{"compound": "melt-quenched amorphous Zn-Ga-In-O (cation ratio Zn:Ga:In = 41:34:25)", "method": "ML-r2SCAN+rVV10", "remark": "a learned potential made the glass", "density (d) [g cm⁻³]": 5.81}
{"compound": "(110)-oriented CaNi2Cu2Si surface", "space_group": "Cmmm, #65", "method": "ML-r²SCAN", "work function φ [eV]": 3.00}
{"compound": "Sr3Hf3Ga3SBr25", "space_group": "Pnma", "system": "S vacancy", "method": "ML-DD-RSH-CAM", "remark": "further charges may be stable", "transition level ε(+/0) measured from the VBM [eV]": 2.52}
{"compound": "amorphous Al0.9P0.1O1.6 on Si", "method": "ML-r2SCAN with hybrid band edges", "remark": "a learned potential made the glass; this method failed a lab check", "conduction band discontinuity (barrier for electrons) [eV]": 1.83}
{"compound": "Si7H5KO5Tc", "space_group": "P-1, #2", "method": "ML-r2SCAN+rVV10", "bulk modulus [GPa]": 21.0}
{"compound": "CuAu(101) on PbF2(110) (fluorite structure)", "method": "ML-r2SCAN+rVV10 with HSE06 band edges", "n-type Schottky barrier height [eV]": 2.61}
{"compound": "Sb2Pd(SeO3)4", "space_group": "P21/c, #14", "method": "ML-r²SCAN", "CBM effective mass [m₀]": 5.2}
{"compound": "(013)-oriented YBiRu2O7 surface", "space_group": "Imma, #74", "system": "from the bulk band edges", "method": "ML-r²SCAN", "IP [eV]": 4.68}
{"compound": "RbInO2", "space_group": "Pna21", "system": "Cl on O's site", "method": "ML-r2SCAN with HSE06 band edges", "remark": "further charges may be stable", "transition level ε(+/0) measured from the VBM [eV]": 2.96}
{"compound": "amorphous As29Ga15Te21Se35", "method": "ML-r2SCAN with HSE06's shift", "remark": "a learned potential made the glass; this method failed a lab check", "estimated optical band gap (Tauc) [eV]": 1.04}
{"compound": "InGaAs (In fraction 0.6875)/InAsSb (Sb fraction 0.25) heterojunction, strained to ZnS0.375Se0.625 (110)", "method": "ML-HSE06 + SOC", "remark": "this method failed a lab check", "valence band offset of In0.6875Ga0.3125As with respect to InAs0.75Sb0.25 [eV]": -0.48}
{"compound": "CaTcO3", "space_group": "Amm2, #38", "method": "ML-r²SCAN", "estimated energy band gap [eV]": 1.28}
{"compound": "melt-quenched amorphous Si–Sb–Te (30 at.% Si, 44 at.% Sb and 26 at.% Te)", "method": "ML-r2SCAN with HSE06's shift", "remark": "a learned potential made the glass; this method failed a lab check", "estimated optical band gap (Tauc) [eV]": 0.42}
{"compound": "Sr6Sn2Si", "space_group": "P-62m, #189", "method": "ML-r²SCAN", "bulk modulus [GPa]": 29.0}
{"compound": "MnPd6Ga2", "space_group": "C2/m", "method": "ML-r²SCAN", "estimated energy band gap [eV]": 0.00}
{"compound": "NbWSi2", "space_group": "I4132, #214", "method": "ML-r²SCAN", "heat of formation [eV per atom]": -0.30}
{"compound": "Ba3CaIr2O9", "space_group": "P-3m1, #164", "method": "ML-r²SCAN", "estimated energy band gap [eV]": 0.00}
{"compound": "(010)-oriented barium germanate surface", "space_group": "P-1, #2", "system": "from the bulk band edges", "method": "ML-HSE", "IP [eV]": 6.27}
{"compound": "Cs2Sr2LaSi2F17", "space_group": "P1, #1", "method": "ML-r²SCAN", "remark": "without LO-TO splitting", "highest optical phonon frequency at Γ [cm^-1]": 753}
{"compound": "Bi2Se3 monolayer on a Nb2CS2 electrode", "method": "ML-r2SCAN+rVV10", "work of adhesion W_adh for rigid separation [J m-2]": 0.27}
{"compound": "melt-quenched amorphous tantalum yttrium hafnium oxide (Y/(Ta+Y+Hf) = 0.32, Hf/(Ta+Y+Hf) = 0.02)", "method": "ML-r²SCAN", "remark": "a learned potential made the glass", "low-frequency dielectric constant": 18.9}
{"compound": "largely disordered NbIn gate electrode on a-ZrO2", "method": "ML-r²SCAN", "remark": "a learned potential made the glass", "work of adhesion Wad for rigid separation [J m-2]": 1.60}
{"compound": "CsLiPbF6", "space_group": "P312, #149", "method": "ML-r²SCAN", "hole effective mass mh* [m₀]": 17.9}
{"compound": "film of Ba3As2O8(01-12) on TlCl(110)", "method": "ML-r2SCAN+rVV10", "remark": "this method failed a lab check", "work of separation [J m-2]": 0.65}